# Approximate values from a learned model for real and hypothetical materials

With ML-r2SCAN meta-GGA, we obtain for hexagonal AgNiSi (P-62m) a ρ × λ (worst axis) of 18.6 ×10⁻¹⁶ Ω m².
With ML-r2SCAN meta-GGA, we obtain for trigonal Ba₇MnO₄₈Ta₁₆ (P-31m) (calculated at 300 K) a κ-weighted median phonon relaxation time of 7.4 ps.
Calculations on triclinic Al₂Ni₈Si (P-1) with ML-r2SCAN meta-GGA yield a bare conduction-electron plasma energy E_p of 4.10 eV.
With ML-r2SCAN meta-GGA, we obtain for trigonal C₃N₁₁RuTi₂₁ (P31m) a cohesive energy with SOC of 6.41 eV per atom.
Calculations on Ge11Se20F4 (P-4) with ML-r²SCAN+rVV10 and HSE06 yield a strongest IR peak position of 371 1/cm.
With ML-r²SCAN+U, we obtain for monoclinic Ca₂O₆PuRb₃ (C2/m) a mean sound velocity v_m of 3.03 km/s.
Calculations on triclinic Au₉Ni₈O₃₂ (P-1) with ML-r2SCAN meta-GGA yield a density of states at the Fermi energy of 0.197 per eV per atom.
Calculations on triclinic As₂BaCaO₇ (P-1) with ML-r2SCAN meta-GGA yield an estimated direct band gap with SOC of 4.56 eV.
With ML-r2SCAN meta-GGA, we obtain for tetragonal MgNi₂PdZn (P4/mmm) a resistivity × MFP along the best axis of 16.0 ×10⁻¹⁶ Ω m².
With ML-r2SCAN meta-GGA, we obtain for monoclinic barium metavanadate (BaV₂O₆) (P2₁/c) a modulus of elasticity in tension of 103 GPa.
Calculations on monoclinic Fe₂O₈P₂Ti (P2₁/c) (calculated at 300 K) with ML-r²SCAN+U yield a heat-capacity-weighted anharmonic linewidth-to-frequency ratio in percent of 1.88.
Calculations on triclinic calcium manganese diphosphate (CaMnP₂O₇) (P-1) with ML-r²SCAN+U shifted to the HSE06 gap yield a Δn at 589 nm of 0.0221.
Calculations on triclinic O₈Se₂SrZn (P-1) with ML-r²SCAN+SOC yield a spin-splitting strength α in the conduction band of 0.0000 eV Å.
Calculations on rhombohedral Al₇Au₂Ho₃ (R-3m) with ML-r2SCAN meta-GGA yield an optical reflectivity R at 650 nm of 59.3 %.
Calculations on rhombohedral Ge₄As₂Te₇(0001) grown on orthorhombic GdScO₃(110) with ML-r²SCAN+rVV10 yield an interfacial dipole of 0.42 eV.
With ML-r2SCAN meta-GGA, we obtain for the (010) surface of Sr2As6O13 (Pmn21) a filled surface-state position with respect to the VB maximum of 0.269 eV.
With ML-r²SCAN+SOC, we obtain for orthorhombic AcCe₂LiN₄ (Cmcm) a spin-splitting strength α in the conduction band of 0.0000 eV Å.
With ML-r²SCAN and r²SCAN+rVV10, we obtain for Sr2MgSb2 (Ibam) a reflectance R (hν < E_g) of 0.235.
With ML-r²SCAN+rVV10 shifted to the HSE06 gap, we obtain for monoclinic H₁₈N₂NiO₆V₈ (P2₁) an ideal PCE at 0.5 μm absorber thickness (direct transitions only) of 22.8 %.
With ML-r2SCAN meta-GGA, we obtain for hexagonal In₅MgNi₂₇Rh₂SnZr₉ (P-6m2) an average interband contribution to Im(ε) in the 800–2500 nm range of 47.1.
Calculations on Ta9Mn4Mo3 (P63/mcm) with ML-r2SCAN meta-GGA yield a degree of spin polarization of the current of -3 %.
Calculations on triclinic Se₁₆W₅ (P1) with ML-r²SCAN+rVV10 yield a cohesive energy of 4.50 eV per atom.
Calculations on tetragonal Mn₅NbTi₄ (P4/mmm) with ML-r2SCAN meta-GGA yield an ε″ (interband, 0.75 eV) of 45.4.
Calculations on tetragonal Au₄HfZn₅ (P4/mmm) with ML-r2SCAN meta-GGA yield an ε″ (interband, 0.75 eV) of 65.